1. lithium cerium yttrium selenide (Li₂CeYSe₄) (P2/m, #10): ML-r2SCAN electronic dielectric permittivity εel (r2SCAN meta-GGA) 5.87
2. MgNi₃(CO₃)₄ (R32, #155): ML-r²SCAN+U and HSE06 electronic part of the relative permittivity (εel) 3.09